Estimates for ideal, clean interfaces

{"formula": "rhombohedral Bi(01-12) on SnSe(100) [Pnma]", "xc": "surrogate r2SCAN+rVV10", "remark": "this method failed a lab check: work of separation", "work of separation [J/m²]": 0.4}
{"formula": "rhombohedral PtCoO2(0001) on cubic TmIn3(111)", "xc": "surrogate r2SCAN+rVV10", "work of separation [J/m²]": 4.6}
{"formula": "cubic Ir(111) on orthorhombic SrRuO3(010)", "xc": "surrogate r2SCAN+rVV10", "work of separation [J/m²]": 2.6}
{"formula": "hexagonal LiPd(0001) on tetragonal TaO2(100)", "xc": "surrogate r2SCAN+rVV10", "work of separation [J/m²]": 1.6}
{"formula": "cubic NbIr3(110) on cubic AlAs(110)", "xc": "surrogate r2SCAN+rVV10", "remark": "this method failed a lab check: work of separation", "work of separation [J/m²]": 3.7}
{"formula": "cubic Rb2Te(111) on cubic BaZrO3(110)", "xc": "surrogate r2SCAN+rVV10", "work of separation [J/m²]": 0.3}
{"formula": "tetragonal MnPd(110) on orthorhombic Ca3AsN(100)", "xc": "surrogate r2SCAN+rVV10", "remark": "this method failed a lab check: work of separation", "work of separation [J/m²]": 1.3}
{"formula": "Pm-3m FeNi3(111) on P-6m2 WC(11-20)", "xc": "surrogate r2SCAN+rVV10", "work of separation [J/m²]": 4.3}
{"formula": "orthorhombic CuTe(001) on orthorhombic Ag3Sn(100)", "xc": "surrogate r2SCAN+rVV10", "work of separation [J/m²]": 0.6}
{"formula": "P21212 Pd7Se4(100) on Pm-3m HoHg(110)", "xc": "surrogate r2SCAN+rVV10", "work of separation [J/m²]": 2.9}
{"formula": "Cmcm YGe(010) on Ibam Ti6Ge5(011)", "xc": "surrogate r2SCAN+rVV10", "work of separation [J/m²]": 2.3}
{"formula": "P63/mmc Mo2GaC(0001) on Pbca PdS2(001)", "xc": "surrogate r2SCAN+rVV10", "remark": "this method failed a lab check: work of separation", "work of separation [J/m²]": 2.5}
{"formula": "hexagonal C(0001) on tetragonal K2PdCl4(111)", "xc": "surrogate r2SCAN+rVV10", "remark": "this method failed a lab check: work of separation", "work of separation [J/m²]": 0.2}
{"formula": "hexagonal Ca5P3O12F(0001) on trigonal BaMg2Bi2(0001)", "xc": "surrogate r2SCAN+rVV10", "work of separation [J/m²]": 0.9}
{"formula": "hexagonal LiPd(10-10) on hexagonal Ti2AlN(0001)", "xc": "surrogate r2SCAN+rVV10", "work of separation [J/m²]": 4.1}
{"formula": "Fm-3m ZrO2(110) on Pca21 HfO2(110)", "xc": "surrogate r2SCAN+rVV10", "work of separation [J/m²]": 3.8}
{"formula": "Pnma PtSi(011) on Pmn21 AgCd2GaS4(110)", "xc": "surrogate r2SCAN+rVV10", "remark": "this method failed a lab check: work of separation", "work of separation [J/m²]": 1.3}
{"formula": "cubic MgCu2(100) on orthorhombic ScAlO3(100)", "xc": "surrogate r2SCAN+rVV10", "remark": "this method failed a lab check: work of separation", "work of separation [J/m²]": 1.6}
{"formula": "P4132 Nb3Al2C(110) on R-3m PtTe(0001)", "xc": "surrogate r2SCAN+rVV10", "work of separation [J/m²]": 1.6}
{"formula": "cubic Ca(110) on hexagonal La(0001)", "xc": "surrogate r2SCAN+rVV10", "work of separation [J/m²]": 1.3}
{"formula": "orthorhombic ZrSi2(010) on cubic NbRuSb(110)", "xc": "surrogate r2SCAN+rVV10", "remark": "this method failed a lab check: work of separation", "work of separation [J/m²]": 3.3}
{"formula": "tetragonal TiAl(101) on cubic Al(110)", "xc": "surrogate r2SCAN+rVV10", "work of separation [J/m²]": 2.7}
{"formula": "tetragonal Ti5Te4(100) on cubic Cs2TeBr6(111)", "xc": "surrogate r2SCAN+rVV10", "remark": "this method failed a lab check: work of separation", "work of separation [J/m²]": 0.3}
{"formula": "hexagonal YCu5(0001) on orthorhombic FeAs2(101)", "xc": "surrogate r2SCAN+rVV10", "remark": "this method failed a lab check: work of separation", "work of separation [J/m²]": 2.8}